Estimated by a model fitted to DFT

1. monoclinic HfO<sub>2</sub> (P2<sub>1</sub>/c), Si–As defect pair (Si<sub>Hf</sub>–As<sub>Hf</sub>): surrogate HSE06 association energy for As<sub>Hf</sub><sup>•</sup> + Si<sub>Hf</sub><sup>×</sup> -> (As<sub>Hf</sub>–Si<sub>Hf</sub>)<sup>•</sup> (isolated defects minus complex) 0.71 eV
2. theta-Al<sub>2</sub>O<sub>3</sub>, Ni–Li defect pair (Ni<sub>Al</sub>–Li<sub>Al</sub>): ML-HSE06 association energy for Li<sub>Al</sub>′′ + Ni<sub>Al</sub>′ -> (Li<sub>Al</sub>–Ni<sub>Al</sub>)′′′ (isolated defects minus complex) -0.87 eV
3. 3C-SiC, H–Ga defect pair (H<sub>i</sub>–Ga<sub>C</sub>): ML-estimated HSE06 association energy for Ga<sub>C</sub>′ + H<sub>i</sub><sup>•</sup> -> (Ga<sub>C</sub>–H<sub>i</sub>)<sup>×</sup> (isolated defects minus complex) 1.43 eV
4. h-BN (P63/mmc), interstitial Li next to interstitial Li: surrogate HSE06 association energy for Li<sub>i</sub>′ + Li<sub>i</sub><sup>•</sup> -> (Li<sub>i</sub>–Li<sub>i</sub>)<sup>×</sup> (isolated defects minus complex) 2.61 eV
5. monoclinic ZrO<sub>2</sub>, W–Cl defect pair (W<sub>Zr</sub>–Cl<sub>O</sub>): ML-estimated HSE06 (remark: shallow levels aren't counted) (+3/+2) charge transition level below the CBM 2.49 eV
6. sinoite (Si<sub>2</sub>N<sub>2</sub>O), Nb–Mg defect pair (Nb<sub>Si</sub>–Mg<sub>Si</sub>): ML-HSE06 (remark: shallow levels aren't counted) (-1/-2) charge transition level above the VBM 4.81 eV
7. zinc-blende GaAs, O–F defect pair (O<sub>i</sub>–F<sub>As</sub>): surrogate HSE06 association energy for Fermi level at the valence band maximum (isolated defects minus complex) 0.74 eV
8. rhombohedral LaAlO<sub>3</sub> (R-3c), As interstitial migration, charge state +3: ML-r²SCAN migration barrier 1.79 eV
9. periclase (MgO), F–B defect pair (F<sub>i</sub>–B<sub>Mg</sub>): estimated HSE06 (remark: shallow levels aren't counted) (0/-2) charge transition level above the VBM 6.28 eV
10. diamond cubic Si (Fd-3m), Ti on Si's site next to interstitial Na: ML-predicted HSE06 association energy for Ti<sub>Si</sub><sup>×</sup> + Na<sub>i</sub><sup>•</sup> -> (Ti<sub>Si</sub>–Na<sub>i</sub>)<sup>•</sup> (isolated defects minus complex) 0.18 eV
11. alpha-quartz SiO<sub>2</sub> (P3<sub>2</sub>21), H–Na defect pair (H<sub>i</sub>–Na<sub>Si</sub>): ML-predicted HSE06 association energy for Na<sub>Si</sub>′′′ + H<sub>i</sub><sup>•</sup> -> (Na<sub>Si</sub>–H<sub>i</sub>)′′ (isolated defects minus complex) 4.21 eV
12. hcp Ti (P6<sub>3</sub>/mmc), vacancy-assisted diffusion of substitutional Fe on Ti sites: ML-r²SCAN migration barrier 0.76 eV
13. wurtzite AlN (P63mc), As on N's site next to interstitial Ni: surrogate HSE06 (remark: shallow levels aren't counted) (+2/+1) charge transition level above the VBM 1.42 eV
14. monoclinic Ga<sub>2</sub>O<sub>3</sub>, vanadium interstitial paired with Ge substituting for Ga: estimated HSE06 (remark: shallow levels aren't counted) (+4/+3) charge transition level above the VBM 1.67 eV
15. 2H-WS2 (P63/mmc), Mo on W's site next to Re on W's site: estimated HSE06 association energy for neutral pair from neutral constituents (isolated defects minus complex) -0.12 eV
16. cubic Sc2O3 (Ia-3), Se on O's site next to interstitial K: ML-predicted HSE06 association energy for Se<sub>O</sub><sup>×</sup> + K<sub>i</sub>′ -> (Se<sub>O</sub>–K<sub>i</sub>)′ (isolated defects minus complex) 0.5 eV
17. HfZrO<sub>4</sub> (Pc), F–Y defect pair (F<sub>i</sub>–Y<sub>Zr</sub>), an ordered alloy: surrogate HSE06 association energy for Fermi level at the host's own trapped hole's level (isolated defects minus complex) 0.97 eV
18. HfSiO4 (I41/amd), P on O's site next to interstitial Be: ML-HSE06 association energy for P<sub>O</sub>′ + Be<sub>i</sub><sup>×</sup> -> (P<sub>O</sub>–Be<sub>i</sub>)′ (isolated defects minus complex) 0.68 eV
19. β-Si<sub>3</sub>N<sub>4</sub>, Sn–P defect pair (Sn<sub>Si</sub>–P<sub>N</sub>): ML-predicted HSE06 association energy for Fermi level at the valence band maximum (isolated defects minus complex) 1.45 eV
20. cubic BAs (F-43m), Cu on B's site next to Si on As's site: ML-predicted HSE06 association energy for neutral pair from neutral constituents (isolated defects minus complex) 1.01 eV
21. ordered crystalline InGaZnO<sub>4</sub> (P2/m), Fe interstitial migration, charge state +4: estimated r²SCAN migration barrier 1.42 eV
22. hexagonal La<sub>2</sub>O<sub>3</sub>, Se–Sc defect pair (Se<sub>O</sub>–Sc<sub>La</sub>): ML-estimated HSE06 association energy for Sc<sub>La</sub>′ + Se<sub>O</sub><sup>×</sup> -> (Sc<sub>La</sub>–Se<sub>O</sub>)′ (isolated defects minus complex) 0.67 eV
23. rutile GeO<sub>2</sub> (P4<sub>2</sub>/mnm), Cl–C defect pair (Cl<sub>i</sub>–C<sub>O</sub>): ML-estimated HSE06 association energy for C<sub>O</sub><sup>••••</sup> + Cl<sub>i</sub><sup>•</sup> -> (C<sub>O</sub>–Cl<sub>i</sub>)<sup>•••••</sup> (isolated defects minus complex) 0.47 eV